# Machine-learning estimates for materials that may not exist (not first-principles results)

We ran ML-r²SCAN+rVV10 on the Ta(111)–1L BiOI interface and found that its ideal work of separation (unrelaxed) is 0.97 J/m2.
We ran ML-r²SCAN+rVV10 on the Cu3Au(111)–1L GaSe interface and found that its ideal work of separation (unrelaxed) is 0.56 J/m2.
We ran ML-r²SCAN+rVV10 on the Ga(010)–1L h-BN interface and found that its ideal work of separation (unrelaxed) is 0.22 J/m2.
We ran ML-r²SCAN+rVV10 on the Ag(110)–1L WS2 interface and found that its ideal work of separation (unrelaxed) is 0.70 J/m2.
When the VSe2–1L ZrSe2 interface is calculated with ML-r²SCAN+rVV10, the ideal work of separation (unrelaxed) is 0.27 J/m2.
We ran ML-r²SCAN+rVV10 on the TiN(110)–1L GaSe interface and found that its ideal work of separation (unrelaxed) is 1.57 J/m2.
We ran ML-r²SCAN+rVV10 on the CoSi2(111)–1L SnO interface and found that its ideal work of separation (unrelaxed) is 1.21 J/m2.
When monolayer PdS2 on Nb2CS2 is calculated with ML-r²SCAN+rVV10, the ideal work of separation (unrelaxed) is 0.30 J/m2.
When the Sb(01-12)–1L Bi2Se3 interface is calculated with ML-r²SCAN+rVV10, the ideal work of separation (unrelaxed) is 0.34 J/m2.
When monolayer HfS2 on NbN(100) is calculated with ML-r²SCAN+rVV10, the ideal work of separation (unrelaxed) is 1.54 J/m2.
When the VS2–1L ZrS2 interface is calculated with ML-r²SCAN+rVV10, the ideal work of separation (unrelaxed) is 0.25 J/m2.
We ran ML-r²SCAN+rVV10 on the NbSe2–1L ZrNCl interface and found that its ideal work of separation (unrelaxed) is 0.23 J/m2.
When monolayer GaS on Pt(100) is calculated with ML-r²SCAN+rVV10, the ideal work of separation (unrelaxed) is 1.28 J/m2.
When monolayer SnS2 on Pd(100) is calculated with ML-r²SCAN+rVV10, the ideal work of separation (unrelaxed) is 2.22 J/m2.
We ran ML-r²SCAN+rVV10 on monolayer TiS3 on Nb2CS2 and found that its ideal work of separation (unrelaxed) is 0.31 J/m2.
We ran ML-r²SCAN+rVV10 on the As(01-12)–1L HfS2 interface and found that its ideal work of separation (unrelaxed) is 0.34 J/m2.
We ran ML-r²SCAN+rVV10 on monolayer GaS on Ru(11-20) and found that its ideal work of separation (unrelaxed) is 1.66 J/m2.
We ran ML-r²SCAN+rVV10 on the Zr(0001)–1L PbI2 interface and found that its ideal work of separation (unrelaxed) is 2.90 J/m2.
When the Pt(100)–1L ZrS3 interface is calculated with ML-r²SCAN+rVV10, the ideal work of separation (unrelaxed) is 2.35 J/m2.
We ran ML-r²SCAN+rVV10 on the Ca2N–1L GaS interface and found that its ideal work of separation (unrelaxed) is 1.38 J/m2.
When the Ir(110)–1L ZrNCl interface is calculated with ML-r²SCAN+rVV10, the ideal work of separation (unrelaxed) is 0.64 J/m2.
When monolayer BiOBr on Ta2Se is calculated with ML-r²SCAN+rVV10, the ideal work of separation (unrelaxed) is 0.27 J/m2.
When the Cd(10-10)–1L PtSe2 interface is calculated with ML-r²SCAN+rVV10, the ideal work of separation (unrelaxed) is 0.50 J/m2.
We ran ML-r²SCAN+rVV10 on the RuO2(110)–1L Bi2Se3 interface and found that its ideal work of separation (unrelaxed) is 0.40 J/m2.
We ran ML-r²SCAN+rVV10 on the RhTe2–1L PdS2 interface and found that its ideal work of separation (unrelaxed) is 0.32 J/m2.
When the Tl(10-10)–1L PbI2 interface is calculated with ML-r²SCAN+rVV10, the ideal work of separation (unrelaxed) is 0.25 J/m2.
When the Ir(111)–1L PbI2 interface is calculated with ML-r²SCAN+rVV10, the ideal work of separation (unrelaxed) is 0.45 J/m2.
We ran ML-r²SCAN+rVV10 on the AuAl2(111)–1L WSSe (Se side down) interface and found that its ideal work of separation (unrelaxed) is 0.48 J/m2.
When monolayer MoTe2 on Al(100) is calculated with ML-r²SCAN+rVV10, the ideal work of separation (unrelaxed) is 0.41 J/m2.
When monolayer WSi2N4 on CoSi2(111) is calculated with ML-r²SCAN+rVV10, the ideal work of separation (unrelaxed) is 0.34 J/m2.
When the RuAl(110)–1L PdSe2 interface is calculated with ML-r²SCAN+rVV10, the ideal work of separation (unrelaxed) is 3.59 J/m2.
When the Zn(10-10)–1L Bi2Se3 interface is calculated with ML-r²SCAN+rVV10, the ideal work of separation (unrelaxed) is 0.42 J/m2.